W(110)/RuO2(101) by ML-r2SCAN+rVV10 (remark: this method failed a lab check) => work of separation 4.4 J m-2
rhombohedral CdGa4As4S [R3m], iron dopant on a gallium site by ML-r2SCAN with HSE06 band edges (remark: further charges may be stable) => acceptor ionization energy (0/−) 0.6 eV